Surrogate-model predictions for known or invented materials (not calculations):

| crystal | space group | case | theory | remark | result |
|---|---|---|---|---|---|
| Cu | Fm-3m | dilute Ta solute | ML-DFT (r2SCAN) | - | enthalpy of dissolution of the solute from its elemental form 1.39 eV |
| Pm$\bar{3}$m Ni$_3$Ge (100)/Im$\bar{3}$m W (100), lattice match 3 | - | - | ML-r2SCAN+rVV10 | this method failed a lab check | work of separation W$_{sep}$ 5.81 J/m2 |
| ZnIn$_4$P$_4$O | No. 160 | - | ML-r2SCAN and r2SCAN+rVV10 | - | ε(0) 14.3 |
| GdSn$_{23}$O$_{47}$F | No. 38 | - | ML-DFT (r2SCAN) | - | bulk modulus B 200 GPa |
| Pnma Sb$_2$S$_3$ (100) on Pm$\bar{3}$m BaSnO$_3$ (100) | - | - | ML-r2SCAN+rVV10 with HSE06 band edges | - | barrier height for holes going from the film to the substrate 1.62 eV |
| GaF$_3$ | No. 62 | interstitial F | ML-hybrid DFT (HSE06) | further charges may be stable | trap level E$_t$ − E$_v$ (0/−) 3.51 eV |
| (20$\bar{3}$)-oriented Ba$_2$MgB$_2$S$_6$ surface | No. 12 | - | ML-DFT (r2SCAN) | - | specific surface energy 0.37 J/m2 |
| GePrGa$_2$Co$_2$ | No. 65 | - | ML-DFT (r2SCAN) | - | electrical resistivity at 300 K 35.6 μΩ·cm |
| non-crystalline Si$_{0.78}$Ca$_{0.18}$Pb$_{0.04}$O$_{1.78}$ | - | - | ML-r2SCAN with HSE06's shift | a learned potential made the glass; this method failed a lab check | predicted E$_g$ (Tauc) 5.89 eV |
| Y$_2$Cu$_5$Bi | No. 38 | - | ML-DFT (r2SCAN) | - | bare plasma frequency ω$_{pl}$ 3.29 eV |
| Na$_3$Y$_5$Cl$_{18}$ | No. 174 | - | ML-r2SCAN+rVV10 | - | predicted band gap E$_g$ 4.52 eV |
| Fm$\bar{3}$m TaC (100)/Pn$\bar{3}$m SiC$_2$N$_4$ (100) | - | - | ML-r2SCAN+rVV10 | this method failed a lab check | work of separation W$_{sep}$ 1.19 J/m2 |
| C2/c Y2SiO5(11-1) on I4/mcm BaTe2(100), fit 2 | - | - | ML-r2SCAN+rVV10 with HSE06 band edges | - | barrier height for holes going from the film to the substrate -3.71 eV |
| P4/nmm PaAs$_2$ (001)/P6$_3$mc ZnS (10$\bar{1}$0) [4H polytype] | - | - | ML-r2SCAN+rVV10 | this method failed a lab check | work of separation W$_{sep}$ 0.63 J/m2 |
| LaNiGa$_2$ | No. 65 | - | ML-DFT (r2SCAN) | - | predicted band gap E$_g$ 0.00 eV |
| Ra$_6$SrZr(BO$_3$)$_6$ | No. 148 | temperature: 300 | ML-DFT (r2SCAN) | - | Tr(κ$_L$)/3 of the isotopically pure material at 300 K (BTE, r2SCAN functional) 1.02 W/m·K |
| bilayer SrBi$_2$Te$_4$ | - | - | ML-r2SCAN+rVV10 | this method failed a lab check | ideal work of separation 0.291 J/m2 |
| (01$\bar{1}$2)-oriented Ag$_{16}$Ni$_8$GeO$_4$(PO$_4$)$_7$ surface | No. 155 | - | ML-DFT (r2SCAN) | - | specific surface energy 0.66 J/m2 |
| Ba$_2$TaN$_3$ | No. 15 | interstitial Ta | ML-hybrid DFT (HSE06) | further charges may be stable | trap level E$_t$ − E$_v$ (0/−) 2.67 eV |
| La2UN4 | Pbam | (041) surface | ML-DFT (r2SCAN) | - | VBM depth below vacuum 3.31 eV |
| Ni3(AsO4)2 | P-1 | at 300 K | ML-r2SCAN+U | - | phonon thermal conductivity of the isotopically pure crystal 7.0 W/m·K |
| monolayer Bi2Se3 on Pb(110) | - | - | ML-r2SCAN+rVV10 with HSE06 band edges | this method failed a lab check | n-SBH -0.84 eV |
| TiNbO3N | P1 | - | ML-DFT (r2SCAN) | - | average electron effective mass 1.81 m_0 |
| Al$_x$Ga$_{1-x}$Sb (x = 0.8125)/In$_{0.125}$Ga$_{0.875}$As$_{0.25}$Sb$_{0.75}$, pseudomorphic on In$_{0.625}$Al$_{0.375}$Sb(001) | - | - | ML-HSE06+SOC | this method failed a lab check | barrier height for holes going from the first layer to the second layer -0.38 eV |